According to ML-r2SCAN meta-GGA, a dilute In impurity in Sc (Fm3̄m, cubic) has a solution energy E_sol (elemental solute reference) of -1.36 eV.
At the ML-r2SCAN meta-GGA level, a dilute Si solute in Y (Im-3m) shows a solution energy E_sol (elemental solute reference) of -1.03 eV.
According to ML-r2SCAN meta-GGA, Zn₃Pt₄As₄ (Immm, orthorhombic) has a ΔEf of -0.28 eV per atom.
At the ML-r²SCAN+rVV10 with HSE06 band edges level, P21/c ZnAs2(100) on Amm2 BaTiO3(100), fit 4 shows a valence-band offset (film minus the substrate) of 3.07 eV.
At the ML-r2SCAN meta-GGA level, a neutral P vacancy (V_P) in CaHf₂P₃ (P3̄m1, trigonal) (P-rich) shows an E_form of 3.54 eV.
According to ML-r2SCAN meta-GGA, GeSeS (I4₁/a, tetragonal) (temperature: 300) has a κL (avg., isotopically pure, 300 K, r2SCAN-BTE) of 0.82 W/m-K.
According to ML-r2SCAN meta-GGA, a Hf₂Pd contact on O-terminated diamond(110) has an interface energy E_int of -4.38 J/m2.
According to ML-r2SCAN meta-GGA, Rh₅Zn (P4/mmm, tetragonal) has a plasma energy ħω_p of 6.20 eV.
According to ML-r²SCAN+rVV10, a barium(110) coating on molybdenum disilicide (110) (remark: this method failed a lab check) has an interfacial work of separation of 1.78 J/m2.
According to ML-r²SCAN+rVV10, the (111) surface of NaSb (P4/mmm) has a work function of 3.50 eV.
According to ML-HSE06 hybrid DFT, Cu₂CdGeTeS₃ (Cm, monoclinic) has a ΔEf of -0.45 eV per atom.
According to ML-HSE06 hybrid DFT, Cs₂Sn₂Se₂O (C2/m, monoclinic) has an estimated band gap of 1.69 eV.
According to ML-r²SCAN+rVV10 on a learned potential's paths, diffusion of interstitial Cd in HgCd₇S₈ (F4̄3m, cubic) (ion charge: 2, path: the easiest) has a barrier height for migration of 0.64 eV.
According to ML-r²SCAN+U, Ba3AcZnNiO7 (Imma) has a bulk modulus K of 101 GPa.
At the ML-r2SCAN meta-GGA level, a neutral Co vacancy in VCo2 (Immm) (Co-rich) shows an E_form of 1.99 eV.
At the ML-HSE06 hybrid DFT level, La₁₇Ti₆SO₃₆ (P1, triclinic) shows an estimated band gap of 1.90 eV.
According to ML-r²SCAN+rVV10 with HSE06 band edges, the cubic germanium telluride (100)/orthorhombic Y₃TaO₇(010) interface has a valence-band offset (film minus the substrate) of 3.23 eV.
According to ML-r²SCAN+D3, Ge₂₀Si₂₇Te₃₂Se₂₁ glass (remark: a learned potential made the glass) has a formation energy of -0.05 eV per atom.
At the ML-r2SCAN meta-GGA level, Y₃PtSn₃ (C2/m, monoclinic) shows an estimated band gap of 0.00 eV.
At the ML-r²SCAN+rVV10 level, AgP₂Se₆ (P1, triclinic) (remark: without LO-TO splitting) shows a top zone-centre optical mode of 477 1/cm.
At the ML-HSE06 + spin-orbit coupling level, the junction between gallium antimonide and CdSe₁₋ₓTeₓ (x = 0.125), strained to GaSb (001) (remark: this method failed a lab check) shows a conduction-band offset (second layer minus the first layer) of -0.59 eV.
According to ML-r²SCAN+rVV10, tetragonal CuBSe₂(101)/tetragonal CuBS₂(103) (remark: this method failed a lab check) has an interfacial work of separation of 0.91 J/m2.
At the ML-r²SCAN+D4 level, Y₃Ag₆Sb₃Se₄S₈ (P4/mmm, tetragonal) shows a shear elastic modulus of 23.6 GPa.
According to ML-r²SCAN+rVV10, CsRbSn₂ (I4₁/acd, tetragonal) (temperature: 300) has a κL (avg., isotopically pure, 300 K, r2SCAN-BTE) of 0.275 W/m-K.